# Estimates from a network trained on simulations for known or invented materials

[ML-r2SCAN+rVV10 with HSE06 band edges] Au(111) contact on Ag₂BaGeS₄(001) (remark: this method failed a lab check): ΦBn = 0.9 eV
[ML-r2SCAN+rVV10 with HSE06 band edges] LaZn₅(101̄0) contact on ZnSnP₂(110) (remark: this method failed a lab check): ΦBn = 0.8 eV
[ML-r2SCAN+rVV10 with HSE06 band edges] Ti₂O₃(011̄2) contact on LiZnP(110) (remark: this method failed a lab check): ΦBn = 0.8 eV
[ML-r2SCAN+rVV10 with HSE06 band edges] P4/mmm MnPt(110) on P42/mnm SnO2(100), fit 2 (remark: this method failed a lab check): ΦBn = 0.0 eV
[ML-r2SCAN+rVV10 with HSE06 band edges] Au(110) contact on XeIF₇(001) (remark: this method failed a lab check): ΦBn = 0.6 eV
[ML-r2SCAN+rVV10 with HSE06 band edges] Pd₂Si(0001) contact on NiO(100) (remark: this method failed a lab check): ΦBn = 2.5 eV
[ML-r2SCAN+rVV10 with HSE06 band edges] hexagonal YSi₂(101̄0) contact on rhombohedral LaAlO₃(112̄0) (remark: this method failed a lab check): ΦBn = 1.2 eV
[ML-r2SCAN+rVV10 with HSE06 band edges] Pm-3m TbHg(100) on P21/c La2SiO5(010) (remark: this method failed a lab check; 4f levels left out): ΦBn = 1.2 eV
[ML-r2SCAN+rVV10 with HSE06 band edges] Pm-3m Ba3SnO(111) on R-3 ZnTiO3(10-14) (remark: this method failed a lab check): ΦBn = 0.7 eV
[ML-r2SCAN+rVV10 with HSE06 band edges] NiB(111) contact on PbPo(100) (remark: this method failed a lab check): ΦBn = -0.2 eV
[ML-r2SCAN+rVV10 with HSE06 band edges] Ru(0001) contact on BaF₂(110) (remark: this method failed a lab check): ΦBn = 3.2 eV
[ML-r2SCAN+rVV10 with HSE06 band edges] TiRe(110) contact on SrTiN₂(001) (remark: this method failed a lab check): ΦBn = 0.0 eV
[ML-r2SCAN+rVV10 with HSE06 band edges] W₂C(010) contact on InAs(111)A (remark: this method failed a lab check): ΦBn = -0.2 eV
[ML-r2SCAN+rVV10 with HSE06 band edges] Mn₅Ge₃(0001) contact on hexagonal MoS₂(0001) (remark: this method failed a lab check): ΦBn = 0.5 eV
[ML-r2SCAN+rVV10 with HSE06 band edges] P63/mmc Zr(10-10) on C2/m BaBiO3(001) (remark: this method failed a lab check): ΦBn = -0.4 eV
[ML-r2SCAN+rVV10 with HSE06 band edges] ThN(111) contact on tetragonal BaTiO₃(210) (remark: this method failed a lab check): ΦBn = 0.1 eV
[ML-r2SCAN+rVV10 with HSE06 band edges] NbSb₂(001) contact on V₂Se₉(110) (remark: this method failed a lab check): ΦBn = 0.8 eV
[ML-r2SCAN+rVV10 with HSE06 band edges] Cu(110) contact on Sr₂PdO₃(001) (remark: this method failed a lab check): ΦBn = 0.4 eV
[ML-r2SCAN+rVV10 with HSE06 band edges] CrSb(101̄1) contact on AlInP₂(001) [zincblende (100)] (remark: this method failed a lab check): ΦBn = 1.1 eV
[ML-r2SCAN+rVV10 with HSE06 band edges] TaS₂(0001) contact on BaSnO₃(100) (remark: this method failed a lab check): ΦBn = 1.7 eV
[ML-r2SCAN+rVV10 with HSE06 band edges] TiN(100) contact on Ba₂ZnN₂(110) (remark: this method failed a lab check): ΦBn = -0.1 eV
[ML-r2SCAN+rVV10 with HSE06 band edges] PdCoO₂(011̄2) contact on Ba₂ZrS₄(001) (remark: this method failed a lab check): ΦBn = -0.2 eV
[ML-r2SCAN+rVV10 with HSE06 band edges] Ti₉Se₂(010) contact on cubic GeTe(100) (remark: this method failed a lab check): ΦBn = 0.3 eV
[ML-r2SCAN+rVV10 with HSE06 band edges] monoclinic MoO₂(010) contact on Ag₂BaSnS₄(001) (remark: this method failed a lab check): ΦBn = 1.0 eV